Ba$_{5}$Al$_{6}$P$_{3}$O$_{6}$ (#25) by ML-r²SCAN => unscreened plasma frequency 2.06 eV
Mg$_{5}$MnV$_{2}$O$_{8}$ (#24) by ML-HSE => estimated bandgap 3.14 eV
Ce2Y2SiBIr2 (Cmce) by ML-r²SCAN => bulk modulus K 90 GPa
tin(100)/zinc oxide (11−20) by ML-r2SCAN+rVV10 (remark: this method failed a lab check) => work of separation 0.84 J m⁻²
ScGa2 on 6H-SiC(000-1) by ML-r2SCAN with HSE06 band edges (remark: this method failed a lab check) => n-type barrier height 1.08 eV
ZnCN2 (Pna21) by ML-r²SCAN => CBM effective mass 0.80 m₀
Sc$_{5}$Sn$_{3}$/AlGaAs$_{2}$(001) Schottky contact by ML-r²SCAN => γ$_{int}$ -0.55 J m⁻²
WCo2 (I4/mmm), Co migration by the vacancy mechanism, path: the easiest by ML-r2SCAN on a learned potential's paths => activation energy for migration 1.28 eV
ScNaCs2Sb2 (#72) by ML-r2SCAN+rVV10 => effective hole mass 0.96 m₀
Ge$_{0.59}$Al$_{0.35}$In$_{0.06}$O$_{1.8}$ glass by ML-r²SCAN (remark: a learned potential made the glass) => static k value 8.0
Cu2MnHfS4 (R-3m) by ML-r2SCAN+rVV10 => ΔH$_{f}$ -0.96 eV atom⁻¹
ZnGeN2 (Pna21), neutral N vacancy, N-rich by ML-r²SCAN => formation enthalpy 3.17 eV
RbSn$_{2}$SiAsN$_{2}$ (#12) by ML-r2SCAN+rVV10 => rigidity modulus 17.6 GPa
β-In0.5Ga1.5O3/β-Al0.25In0.25Ga1.5O3 on β-Ga2O3(001) by an ML model of a dielectric-dependent hybrid + SOC (remark: this method failed a lab check) => hole barrier from β-In$_{0.5}$Ga$_{1.5}$O$_{3}$ into β-Al$_{0.25}$In$_{0.25}$Ga$_{1.5}$O$_{3}$ 0.10 eV
Cr$_{12}$Ge$_{5}$(01-12) (#155) by ML-RPBE => energy of hydrogen adsorption with the revised Perdew–Burke–Ernzerhof (RPBE) functional -0.68 eV
cubic PtSn$_{2}$(111) deposited on wurtz-stannite Cu$_{2}$MgSiS$_{4}$(010) by ML-r2SCAN+rVV10 (remark: this method failed a lab check) => work of separation 0.46 J m⁻²
bismuth(0001)/calcium molybdate (001) by ML-r2SCAN+rVV10 with HSE06 band edges => n-type barrier height 0.66 eV
LaMnRbTe3 (Cmcm) by ML-HSE => estimated bandgap 2.36 eV
Zr$_{2}$Pd/β-Ga$_{2}$O$_{3}$(-201) Schottky contact by ML-r2SCAN with HSE06 band edges (remark: this method failed a lab check) => n-type barrier height -0.27 eV
potassium tantalate/Ag$_{0.5}$K$_{0.5}$NbO$_{3}$ heterojunction on a (001) La$_{0.5}$Y$_{0.5}$ScO$_{3}$ substrate by an ML model of a dielectric-dependent hybrid + SOC (remark: this method failed a lab check) => electron barrier from KTaO$_{3}$ into K$_{0.5}$Ag$_{0.5}$NbO$_{3}$ -0.60 eV
rhodium containing dissolved nickel at 750 kelvin by ML-r²SCAN => grain boundary segregation free energy -0.21 eV
VCoTe2(11-20) slab (#164) by ML-r²SCAN => WF 4.66 eV
Mg$_{3}$(AsO$_{4}$)$_{2}$ (#82) by ML-HSE => estimated bandgap 5.50 eV
hexagonal magnesium telluride (10-10) deposited on tetragonal silver gallium selenide (101) by ML-r2SCAN+rVV10 (remark: this method failed a lab check) => work of separation 0.53 J m⁻²
CeLaK2S4 (#10) by ML-r2SCAN+rVV10 => CBM effective mass 3.0 m₀
amorphous Ag13Sb87 by ML-r2SCAN+rVV10 (remark: a learned potential made the glass) => Young's modulus 35.9 GPa
Ba$_{3}$Sr$_{3}$La$_{4}$Ge$_{6}$O$_{24}$ (#230) by ML-r²SCAN => static relative permittivity 14.1
silver(111)/single-layer h-BN junction by ML-r2SCAN+rVV10 with HSE06 band edges (remark: this method failed a lab check) => n-type barrier height 2.67 eV
Si3CCl8 (P-1) by ML-r2SCAN+rVV10 => bulk modulus K 10.1 GPa
perovskite lanthanum rhodate (001) on top of orthorhombic zinc orthostannate (001) [spinel (100)] by ML-r2SCAN+rVV10 with HSE06 band edges => hole barrier from LaRhO$_{3}$ into Zn$_{2}$SnO$_{4}$ 1.03 eV
Al$_{0.42}$Nb$_{0.33}$Zr$_{0.25}$O$_{1.96}$ glass by ML-r²SCAN (remark: a learned potential made the glass) => static k value 16.8
half-Heusler TbPtSb, Si atom occupying a Sb lattice site (Si$_{\mathrm{Sb}}$) by ML-HSE (remark: further charges may be stable; 4f levels left out) => charge-state transition level (0/-) referenced to the VBM 0.00 eV